Estimates from a network trained on simulations for materials that may not exist (not calculations):

## fcc gold(110) deposited on orthorhombic IrGe(101)
ML-r²SCAN+rVV10 results
remark: this method failed a lab check
ideal work of separation: 2.57 J m⁻²

## (0 0 1)-oriented Zr$_2$AlN surface [Pmmn, #59]
ML-RPBE results
energy of hydrogen adsorption with the revised Perdew–Burke–Ernzerhof (RPBE) functional: -0.49 eV

## BiZrSbO$_6$ [P-31c, #163]
ML-r2SCAN results
high-frequency dielectric constant: 4.83

## interface of indium arsenide with silicon on a (110) GaAs substrate
ML-HSE06 + SOC results
remark: this method failed a lab check
conduction band lineup (second layer measured from the first layer): 0.23 eV

## Hf$_3$FeIn$_8$ [R3m, #160]
ML-r2SCAN results
Drude plasma frequency: 2.75 eV

## monoclinic strontium pyroborate (001) deposited on cubic lanthanum hexaboride (111)
ML-r²SCAN+rVV10 results
remark: this method failed a lab check
ideal work of separation: 0.96 J m⁻²

## Nb$_2$O$_5$ [C2/m, #12], W$_{\mathrm{Nb}}$ defect
ML-HSE06 results
remark: further charges may be stable
(0/-) level relative to the valence band maximum: 3.81 eV

## hafnium disilicide/AlGaN$_2$(0001) metal-semiconductor junction
ML-r2SCAN results
interface energy E$_{int}$: 0.55 J m⁻²

## film of Mo$_3$V on a-Al$_2$O$_3$
ML-r2SCAN results
remark: a learned potential made the glass
unrelaxed work of adhesion: 2.39 J m⁻²

## Ba$_3$Y$_2$O$_6$ [I4/mmm, #139], Zr$_{\mathrm{Y}}$ defect, in the growth that favours it most
ML-r²SCAN with HSE06 band edges results
remark: further charges may be stable
formation energy with the Fermi level at midgap: -1.38 eV

## Cs$_2$MgCdBi$_2$ [P-4m2, #115]
ML-HSE06 with spin-orbit coupling where it matters, averaged at 300 K, over all directions results
average hole effective mass (HSE06): 0.39 mₑ

## tetragonal BaZrN$_2$(001) grown on rhombohedral aluminum carbide (0001)
ML-r²SCAN+rVV10 with HSE06 band edges results
valence band lineup (film measured from the substrate): -0.37 eV

## Ag2CdGeS4 [P-4m2], neutral Ag vacancy, Ag-rich
ML-r2SCAN results
E$_{form}$: 0.66 eV

## SrHf0.5Ti0.5O3/BiGaO3 on SrTiO3(001)
an ML model of a dielectric-dependent hybrid + SOC results
remark: this method failed a lab check
valence band lineup (first layer measured from the second layer): -1.16 eV

## (1 1 0)-oriented TaFeRuIn surface [F-43m, #216]
ML-r²SCAN+rVV10 results
surface energy γ: 2.47 J m⁻²

## Li$_2$ErCuBr$_6$ [C2, #5]
ML-r²SCAN+D4 results
bulk modulus K: 19.0 GPa